Approximate values: calculated results with some random noise added.

The φBp that approximate r²SCAN+rVV10 with HSE06 band edges assigns to 1L-WSe2 supported on bismuth(01-12) (remark: this method failed a lab check: a barrier's change between two contacts, against spectra) is 1.15 eV.
Using approximate r²SCAN+rVV10 with HSE06 band edges, we find that the Ec(top layer) - Ec(bottom layer) for a vertical WTeSe/palladium diselenide heterostructure of monolayers is about -0.8 eV.
We report the approximate r2SCAN metastable ε(3+/2+) − Ev for F on O's site next to a vacancy of O in alpha-SnO (P4/nmm) as about -0.15 eV.
The approximate HSE06+SOC prediction for the Ec(second layer) - Ec(first layer) of the GaSb0.6875As0.3125/AlSb0.6875P0.3125 heterojunction, strained to InP (001) is about 0.37 eV.
For Be substituting for Ga or In at the In0.25Ga0.75As/GaAs(001) interface (1.56×10¹⁴ atoms/cm²), we find the approximate HSE06 solute energy within In0.25Ga0.75As referenced to that within GaAs to be -0.13 eV.
Checked the approximate r2SCAN segregation energy from bulk Si0.5Ge0.5 for substitutional Se on Ge or Si sites at the Si0.5Ge0.5/Ge(001) interface (0.78×10¹⁴ atoms/cm²) (remark: the alloy is an ordered stand-in) and got about 0.1 eV.
The approximate HSE06 result for the metastable Ec − ε(+/0) of a defect pair of the H interstitial and Sc incorporated on the Mg sublattice in magnesium monoxide (MgO) is about 3.77 eV.
In approximate r2SCAN, the segregation energy from bulk In0.5Ga0.5As associated with magnesium incorporated on aluminum, gallium or indium sites at the interface between In0.5Al0.5As and the In0.5Ga0.5As(001) substrate (0.72×10¹⁴ atoms/cm²) is about 0.06 eV.
For the Ev(film) - Ev(substrate) of rhombohedral lithium cobalt oxide (0001)/tetragonal RbAgO(101), approximate r²SCAN+rVV10 with HSE06 band edges yields 0.11 eV.
Evaluating the binding energy ((F_O-N_O)^{×} from F_O^{•} + N_O′, isolated defects minus complex) for F on O's site next to N on O's site in alpha-Al2O3 (R-3c) with approximate HSE06 gives 1.01 eV.
Method: approximate HSE06; property: Ec − ε(0/-); structure: N incorporated on the O sublattice in tetragonal germanium(IV) oxide; value: 1.1 eV.
When crystalline platinum/hafnium oxide, with 7 interfacial O atoms per nm² (remark: a learned potential made the glass; doubtful) is treated with approximate r²SCAN with HSE06 band edges, the φBp is about 1.37 eV.
The table lists the approximate HSE06 migration energy barrier along the [1 0 0] direction for Ag hopping between interstitial positions in ordered ferroelectric Hf0.5Zr0.5O2 (Pc, charge state +2, unpaired electrons: 1) as 1.43 eV.
In the approximate HSE06 description of Ta on Zr's site in monoclinic ZrO2 (P21/c), the ε(+/0) − Ev is about 4.6 eV.
According to approximate r2SCAN, the segregation energy from bulk GaAs for Sb in place of As at the interface of Al0.5Ga0.5As on GaAs(001) (1.56×10¹⁴ per cm²) equals about 0.04 eV.
For substitutional Al on Si site 1 of plane 4, with 4 Si nearest neighbors, in sample 14 of an amorphous Ti0.50Si0.50 contact to Si, the electron barrier height shift at the approximate HSE06+SOC level of theory is about 0.67 eV.
[approximate r2SCAN] The ε(0/-) − Ev for a defect pair of a vacant Cu site and Cl incorporated on the O sublattice in cuprite red copper oxide is about 0.7 eV.
We report the approximate r2SCAN ε(4+/2+) − Ev for a defect pair of the N interstitial and the N interstitial in monoclinic hafnium(IV) oxide as 0.44 eV.
